ML-r²SCAN gives TaGa3Ra3Si2O14 (10-10) [P321] a surface energy γ of 0.97 J m⁻².
ML-r²SCAN with HSE06's shift predicts that amorphous Y42Pb8Te50 (remark: a learned potential made the glass; this method failed a lab check) has an estimated band gap energy by the Tauc method of 1.71 eV.
ML-r²SCAN gives GaSrGeH [P3m1] a static k value of 19.2.
ML-HSE06 predicts that In4SbP3 [P-43m] has an ion-clamped dielectric constant of 10.5.
ML-HSE06 predicts that Na(Hg) in BeHgSe2 [Pna2_1] (remark: further charges may be stable) has a transition level ε(0/−) measured from the VBM of 0.04 eV.
ML-r²SCAN+rVV10 with HSE06 band edges predicts that a Co(0001) coating on Mg-terminated KMgF3(001) has an electron barrier height of 4.77 eV.
ML-HSE06+SOC predicts that the Al0.5625Ga0.4375As0.6875P0.3125/InxAl1−xP (x = 0.5) interface, pseudomorphic on GaAs0.25P0.75(110) (remark: this method failed a lab check) has a conduction-band offset (In0.5Al0.5P minus Al0.5625Ga0.4375As0.6875P0.3125) of -0.20 eV.
an ML model of a learned potential gives a-Se0.77Sb0.12Ge0.11 a density of 4.43 g/cm³.
ML-r²SCAN+rVV10 with HSE06 band edges predicts that a rhombohedral TlBiTe2(0001)/tetragonal AgInS2(101) junction has a valence-band offset (TlBiTe2 minus AgInS2) of 1.02 eV.
ML-r²SCAN gives bismuth in rhodium at 750 K a grain-boundary segregation free energy ΔG_seg of -0.92 eV.
ML-r²SCAN gives PbLi3F7 [Cm] a hole eff. mass of 8.7 m_0.
ML-r²SCAN+rVV10 with HSE06 band edges predicts that a Pd(001) coating on ZnO(10−10) has an electron barrier height of 0.63 eV.
ML-r²SCAN predicts that Cs2ZnZrSeS3 [Cm] has an ε_elec from r2SCAN of 5.07.
ML-r²SCAN+U gives PtNiCa2O6 [C2/m] an incompressibility of 150 GPa.
ML-r²SCAN gives Cs3HfF7 [Cm] a hole eff. mass of 20.8 m_0.
ML-r²SCAN predicts that amorphous lanthanum silicon oxynitride (La0.7Si0.3O1.348N0.201) (remark: a learned potential made the glass) has an estimated bandgap with tail states of 3.39 eV.